Properties predicted by machine learning for known or invented materials:

formula; space group; system; method; remark; result
zirconium oxide sulfide (ZrOS); No. 11; -; ML-r2SCAN+rVV10; -; G 54 GPa
copper(I) gallium oxide (CuGaO2); No. 166; interstitial hydrogen; ML-hybrid DFT (HSE06); further charges may be stable; charge-state transition level (1+/0) referenced to the VBM 0.68 eV
1L-PbI2 on a RhTe2 electrode; -; -; ML-r2SCAN+rVV10 with HSE06 band edges; this method failed a lab check; Schottky barrier Φn 0.78 eV
Sr2LuVO5; No. 36; -; ML-hybrid DFT (HSE06); -; predicted electronic band gap 2.79 eV
amorphous SiO2/HfO2 gate stack with 50% Po–50% Al oxide dipole layer; -; -; ML-DFT (r2SCAN); "a learned potential made the glass; this method failed a lab check; the HfO2 is largely crystalline"; threshold voltage shift -0.603 V
GaAsSb (Sb fraction 0.75)/AlGaAs (Al fraction 0.125) heterojunction, strained to GaAs (001); -; -; ML-HSE06 with spin–orbit coupling; this method failed a lab check; conduction-band offset (Al0.125Ga0.875As minus GaAs0.25Sb0.75) -0.11 eV
CuPd(110)/CeO2(111); -; -; ML-r2SCAN+rVV10 with HSE06 band edges; -; Schottky barrier Φn 0.86 eV
Sn8H10Cl14O4; No. 2; -; ML-r2SCAN+rVV10; -; effective hole mass 2.60 mₑ
UHf4N5; No. 166; Hf–U antisite pair, charge: 0; ML-DFT (r2SCAN); -; formation energy of a pair of neighbouring anti-site defects 0.42 eV
AgAuAl2Te4; No. 121; -; ML-r2SCAN+rVV10; -; ΔEf -0.31 eV atom⁻¹
Pt2AuSi; No. 62; -; ML-DFT (r2SCAN); -; predicted electronic band gap 0.00 eV
amorphous Ge11Ga8Te50Se31; -; -; an ML model of a learned potential; -; density (d) 5.04 g/cc
95GeO2–5TiO2 glass (mol%); -; -; ML-DFT (r2SCAN); a learned potential made the glass; formation energy E_f -2.14 eV atom⁻¹
Ca2In5Sb5; Cmmm; (100) surface; ML-DFT (r2SCAN); -; surface formation energy 0.37 J m-2
Si0.74La0.26O1.034N0.557 glass; -; -; ML-r2SCAN+rVV10; a learned potential made the glass; ΔEf -2.49 eV atom⁻¹
C9H10Br3NO; No. 2; vacancy on the oxygen sublattice; ML-DD-RSH-CAM; further charges may be stable; charge-state transition level (1+/0) referenced to the VBM 1.19 eV